These calculated values have been blurred a little, so none is exact

Q: What does approximate hybrid DFT (HSE06) give for Al on Si's site next to P on Si's site in 3C-SiC [F-43m] (remark: Al_Si(0) may not be converged)?
A: The pairing energy (> 0 is attractive) for EF at the VBM is 0.18 eV.

Task: estimate the approximate hybrid DFT (HSE06) result for indium hopping between interstitial positions in corundum alumina (3+ charge state).
Answer: 3D migration energy barrier Em 3.36 eV